Estimated by a model fitted to DFT

* BaB2Se6(001) [Cmce]/Rb3AuO(110) [Pm-3m]: ML-estimated r2SCAN+rVV10 separation work 0.32 J/m²
* Ta3B2(110) [P4/mbm]/LaTaO4(100) [P21/c]: ML-estimated r2SCAN+rVV10 (remark: this method failed a lab check: work of separation) separation work 1.81 J/m²
* Fm-3m YSb(100) on I4/mcm V5Si3(110): ML-estimated r2SCAN+rVV10 separation work 2.3 J/m²
* CsBr(100) [Pm-3m]/TiNiSn(110) [F-43m]: ML-estimated r2SCAN+rVV10 separation work 0.81 J/m²